Crystal, Symmetry, Method, Result
FeGaH2O4, "P21, no. 4", ML-r2SCAN+rVV10, saturation magnetic polarisation J_s 0.00 T
Pm-3n W(110) on P4/nmm WO3(001), -, ML-r2SCAN+rVV10, shortest distance across the interface 2.0 Å
Ga2O5Sr2, "P212121, no. 19", ML-DFT-r2SCAN, reflectance R (hν < E_g) 0.08
BaNi2(VO4)2, R-3, ML-DFT-HSE06, refractive index n 2.0